Ba3Ag2SiN6 (P-3m1) was studied in ML-r2SCAN+rVV10, where its elastic constant (C44) equals 17 GPa.
Within ML-r2SCAN+rVV10 and r2SCAN, AsBa2BiMg (Cmc21) is found to have a size of hydrostatic d of 2.8 pC/N.
Within ML-r2SCAN, C14H8N4S6 (C2/m) is found to have a strongest infrared line of 1645 cm-1.
O12ScY7 (C2/c) was studied in ML-r2SCAN, where its strongest infrared line's intensity equals 2597 km/mol.